Estimates, from a fitted model

# ML-estimated lattice constant c [Å]; ML-estimated formation energy [eV per atom]; ML-estimated volume per atom [Å³]
K2 Mn1 Mo2 O7 [P-421m, no. 113] 6.5, -2.15, 17.53
La2 Mn1 S5 Sr1 [I4/mcm, no. 140] 13.2, -2.13, 23.5
Fe1 Mg6 N6 Sn2 [P-3, no. 147] 7.8, -0.68, 13.14
Zr2Al0.17Bi0.83C [P63/mmc, no. 194] 16.2, -0.87, 18.23
In1 Nd4 Sb1 Se9 [P43212, no. 96] 8.9, -1.57, 26.2
Cu1 H6 Mn3 O10 [R-3, no. 148] 10.2, -1.37, 8.75
ZrH8Cl6N2 [P4/mnc] 8.6, -1.02, 15.08
As4 Cs1 Os4 Y1 [P4/mmm, no. 123] 11.7, -0.38, 20.5